Estimated by a model fitted to DFT

Calculations on a film of cubic TiC(100) on hexagonal SrAgP(10-12) with ML-estimated r²SCAN+rVV10 (remark: this method failed a lab check: work of separation) yield an ideal work of separation (W_sep) of 1.4 J/m2.